We used a machine-learned model to estimate what the named method would give for every value below; these are not calculations or measurements. Some random noise has been added.

In this work, the stepwise interstitial binding energy for a vacancy with two P on neighbouring lattice sites in Si after capturing an extra Fe atom between lattice sites (remark: all defects neutral) at the ML-HSE06 level is 3.3 eV.
For Ge on the Zn sublattice adjacent to the Al interstitial in wurtzite ZnO, we find the ML-HSE06 binding energy (separated minus paired, all defects neutral) to be -0.5 eV.
Using ML-r2SCAN, we find that the segregation energy (final minus initial energy as the dopant leaves the semiconductor interior for the best interface site) for interstitial Cl at the interface of TaAl3 on Si(001) (remark: an idealized interface) is about -1.6 eV.
For an extra F atom between lattice sites trapped by a vacant site bordered by one N in substitutional positions in Si, the ML-HSE06 interstitial trapping energy (energy before capture minus energy after, neutral charge states throughout) is 3.1 eV.
